ML-r²SCAN gives MgY2S4 [#62] an ion-clamped dielectric constant (r²SCAN) of 4.95.
ML-r²SCAN gives a-Al2O3–Y2O3 (70 mol% Al2O3, 30 mol% Y2O3) (remark: a learned potential made the glass) a DC dielectric constant of 11.5.
ML-r2SCAN on a learned potential's paths gives vacancy-mediated O self-diffusion in carbon monoxide [#189] (path: the easiest) an E_mig of 0.92 eV.
ML-r2SCAN+rVV10 gives BL HfTiSe4 (remark: this method failed a lab check) an ideal work of separation of 0.306 J/m².
ML-HSE06 with spin–orbit coupling predicts that the In0.5625Ga0.4375As0.5P0.5/In0.0625Al0.25Ga0.6875Sb heterojunction, (001) orientation, at the in-plane lattice constant of AlAs0.125Sb0.875 (remark: this method failed a lab check) has a hole barrier from In0.5625Ga0.4375As0.5P0.5 into In0.0625Al0.25Ga0.6875Sb of -0.46 eV.
ML-r2SCAN+rVV10 gives the tin(101)–ML platinum ditelluride interface a work per unit area to rigidly separate the interface of 0.53 J/m².
ML-r2SCAN+rVV10 predicts that BL FeTl2Te4 (remark: this method failed a lab check) has an ideal work of separation of 0.362 J/m².
ML-r²SCAN predicts that a neutral Hf monovacancy in Sr2HfO4 [#14] (Hf-rich growth conditions) has an energy of formation of 15.29 eV.
an ML model of the study of a defect (r2SCAN, against HSE06's band edges) gives interstitial Pt in CuHgBe2AlTe5 [C222] (remark: further charges may be stable) an energy of formation of the defect with the Fermi energy at the gap centre, in the growth limit that favours it of 1.92 eV.
ML-r2SCAN+rVV10 gives amorphous As16Sb20Se64 (remark: a learned potential made the glass) a density ρ of 4.84 g/cm³.
ML-r²SCAN gives Ti3CTe3 [#11] an intraband plasma frequency of 2.08 eV.
ML-r2SCAN+rVV10 gives MoAsTe2 [P-3m1] (remark: without LO-TO splitting) a highest Γ-point phonon frequency of 283 cm^-1.
ML-HSE gives Ba8Ti3N8 [#12] an estimated bandgap of 0.00 eV.
ML-r2SCAN with HSE06's shift predicts that amorphous Al63Sb23Na14 oxide (remark: a learned potential made the glass; this method failed a lab check) has an estimated E_Tauc of 3.99 eV.
ML-r2SCAN with HSE06's shift predicts that amorphous Al56B44 oxynitride with 23% N (remark: a learned potential made the glass; this method failed a lab check) has an estimated E_Tauc of 5.47 eV.
ML-r2SCAN+rVV10 predicts that FrNaLiSb [#164] has a formation energy per atom of -0.58 eV per atom.